Estimated by a model fitted to DFT

{"formula": "4H-SiC", "sg": "P63mc", "case": "nearest-neighbour pair of Zn at a site normally held by Si and the Sc-on-Si substitution", "xc": "surrogate HSE06", "remark": "shallow levels aren't counted", "0/-1 charge-state transition energy above the VBM [eV]": 0.38}
{"formula": "HfO2", "sg": "Pca21", "case": "complex of a Fe_Hf substitution and a nitrogen interstitial", "xc": "surrogate HSE06", "remark": "shallow levels aren't counted", "location of ε(+1/0) above the valence band edge [eV]": 2.24}